Estimated by a model fitted to DFT

{"compound": "Hf1 O4 Zr1", "space_group": "Pc", "system": "complex of hafnium-site tantalum and zirconium-site strontium, ordered arrangement of the alloy atoms", "method": "ML-predicted hybrid DFT (HSE06)", "binding energy of the complex for (Sr_Zr–Ta_Hf)[2+] formed from Sr_Zr[1+] + Ta_Hf[1+] (energy cost of separating the pair) [eV]": 0.12}
{"compound": "ZnTe", "space_group": "F-43m", "system": "N migration by the interstitial mechanism, zinc-blende, charge -3", "method": "ML-DFT (r2SCAN)", "migration barrier [eV]": 1.25}
{"compound": "cassiterite (SnO2)", "system": "complex of a tin interstitial and a copper interstitial", "method": "ML-hybrid DFT (HSE06)", "remark": "shallow levels aren't counted", "charge-state transition level (3+/5+) referenced to the VBM [eV]": 1.48}
{"compound": "zinc blende SiGe", "system": "complex of a silicon interstitial and germanium-site sulfur, ordered arrangement of the alloy atoms", "method": "ML-hybrid DFT (HSE06)", "remark": "shallow levels aren't counted", "charge-state transition level (0/1+) referenced to the VBM [eV]": 0.29}
{"compound": "CuAu-I ordered InGaAs2", "space_group": "P-4m2", "system": "Ti on In's site next to Y on Ga's site, an ordered alloy", "method": "ML-estimated hybrid DFT (HSE06)", "binding energy of the complex for (Ti_In–Y_Ga)[1+] formed from Ti_In[1+] + Y_Ga[0] (energy cost of separating the pair) [eV]": 0.11}
{"compound": "3C-SiC", "space_group": "F-43m", "system": "Ge on Si's site next to interstitial Na", "method": "ML-estimated hybrid DFT (HSE06)", "binding energy of the complex for (Ge_Si–Na_i)[1+] formed from Ge_Si[0] + Na_i[1+] (energy cost of separating the pair) [eV]": 0.07}
{"compound": "β-Si3N4", "system": "diffusion of interstitial antimony, q=+1", "method": "ML-DFT (r2SCAN)", "migration barrier [eV]": 0.08}
{"compound": "zinc blende InP", "system": "carbon–vacancy pair moving on the phosphorus sublattice, q=-2", "method": "ML-predicted DFT (r2SCAN)", "migration barrier [eV]": 2.16}
{"compound": "sinoite (Si2N2O)", "system": "complex of silicon-site zinc and oxygen-site selenium", "method": "surrogate hybrid DFT (HSE06)", "remark": "shallow levels aren't counted", "charge-state transition level (1-/0) under the CBM [eV]": 4.55}
{"compound": "wurtzite AlN", "space_group": "P63mc", "system": "complex of a vanadium interstitial and nitrogen-site oxygen", "method": "ML-hybrid DFT (HSE06)", "remark": "shallow levels aren't counted", "charge-state transition level (2-/1-) referenced to the VBM [eV]": 5.6}
{"compound": "rhombohedral LaAlO3", "system": "complex of a sodium interstitial and oxygen-site sulfur", "method": "ML-hybrid DFT (HSE06)", "remark": "shallow levels aren't counted", "charge-state transition level (5+/7+) referenced to the VBM [eV]": 0.41}
{"compound": "zinc blende ZnSe", "space_group": "F-43m", "system": "complex of an iron interstitial and zinc-site indium", "method": "surrogate hybrid DFT (HSE06)", "remark": "shallow levels aren't counted", "charge-state transition level (1+/2+) referenced to the VBM [eV]": 1.17}
{"compound": "zinc blende CdTe", "system": "diffusion of interstitial argon, q=0", "method": "ML-DFT (r2SCAN)", "migration barrier [eV]": 0.74}
{"compound": "monoclinic ZrO2", "system": "complex of oxygen-site fluorine and zirconium-site arsenic", "method": "estimated hybrid DFT (HSE06)", "remark": "shallow levels aren't counted", "charge-state transition level (2-/0) referenced to the VBM [eV]": 4.35}
{"compound": "alpha-Al2O3", "space_group": "R-3c", "system": "Li on Al's site next to interstitial Na", "method": "ML-estimated hybrid DFT (HSE06)", "remark": "shallow levels aren't counted", "charge-state transition level (0/1+) referenced to the VBM [eV]": 0.88}
{"compound": "zinc blende GaAs", "system": "complex of gallium-site beryllium and arsenic on the gallium site", "method": "ML-predicted hybrid DFT (HSE06)", "binding energy of the complex for (As_Ga–Be_Ga)[0] formed from As_Ga[1+] + Be_Ga[1-] (energy cost of separating the pair) [eV]": 0.3}